Machine-learning estimates, not calculations

Formula  Space group  System  Method  Remark  Result
ZrO2  -  Pd atom at an interstitial site, q = +1, monoclinic  estimated r2SCAN  -  diffusion barrier 2.83 eV
bixbyite In2O3  Ia-3  Sn substituting for In paired with a Fe atom at an interstitial site  ML-estimated HSE06  shallow levels aren't counted  energy of the +2/+1 transition above the valence band top 2.13 eV
quartz-type GeO2  -  nearest-neighbor pair of a Li atom at an interstitial site and an extra, interstitial Cu atom  ML-HSE06  shallow levels aren't counted  +2/0 level below the conduction band minimum 1.91 eV
low quartz (SiO2)  -  one P atom in place of a host O atom adjacent to the P-on-Si substitution  surrogate HSE06  -  association energy for P_O(-1) + P_Si(-1) → P_O–P_Si(-2) 0.76 eV
rutile SnO2  -  C atom occupying a Sn site next to Ge replacing a Sn atom  estimated HSE06  -  binding energy (positive if they attract) (C_Sn(+1) + Ge_Sn(0) → C_Sn–Ge_Sn(+1)) 0.55 eV
BN  F-43m  V_N-Na_i complex  ML-predicted HSE06  shallow levels aren't counted  energy of the +1/0 transition below the conduction band bottom 2.58 eV
rock-salt MgO  -  nearest-neighbor pair of a Ge_Mg substitution and Ga substituting for Mg  surrogate HSE06  -  charge-neutral pair binding energy 0.55 eV
bulk 2H-WSe2  -  Ge on W's site next to Sn on W's site  ML-estimated HSE06  -  Fermi-level-dependent binding energy at mid-gap -0.17 eV
Al2O3  -  +1 state of N atom at an interstitial site, θ-phase  ML-estimated r2SCAN  -  kinetic barrier to long-range diffusion 1.37 eV
bcc Ta  -  N(Ta) diffusing via V(Ta)  ML-estimated r2SCAN  -  hopping barrier for long-range diffusion 1.33 eV
TiO2  -  interstitial Al atoms carrying total charge +1, rutile  estimated r2SCAN  -  energy barrier for diffusion (excluding formation) 1.22 eV
β-SiC  -  Be on Si's site next to Sc on C's site  ML-HSE06  -  binding energy (positive if they attract) (Be_Si(-1) + Sc_C(+2) → Be_Si–Sc_C(+1)) 3.39 eV
w-AlN  -  Sn_Al-Ta_Al pair  ML-HSE06  shallow levels aren't counted  +1/0 transition level relative to the CBM (downward) 1.76 eV
zinc-blende SiGe  -  1NN complex of Be occupying one Si site with Zn occupying one Ge site, an ordered alloy  ML-predicted HSE06  -  binding energy (positive if they attract) (Be_Si(-2) + Zn_Ge(-2) + 3 h⁺ → Be_Si–Zn_Ge(-1)) -0.45 eV
hexagonal La2O3  -  Se_O-O_i pair  ML-predicted HSE06  shallow levels aren't counted  thermodynamic +4/+2 level above the valence band 1.23 eV
2H-WS2  P63/mmc  Sb on W's site next to Ta on W's site  ML-HSE06  shallow levels aren't counted  -1/-2 charge-state transition energy above the VBM 0.33 eV